Calculated results with some random noise added

HfZrO4 in Pc, complex of Sr on the Hf site and a H_i interstitial, an ordered alloy
functional: approximate HSE06
remark: the host may rearrange around Sr_Hf–H_i(+2); the host may rearrange around Sr_Hf–H_i(+1)
+2/+1 ionization level above the VBM: 0.57 eV

α-Al2O3, Fe substituting for Al
functional: approximate HSE06
-1/-2 thermodynamic level (from VBM): 7.5 eV

monoclinic HfO2, nitrogen replacing an oxygen atom beside substitutional carbon on the oxygen sublattice
functional: approximate HSE06
remark: a level of C_O–N_O may be missing
transition level above valence band (+1/-3): 3.47 eV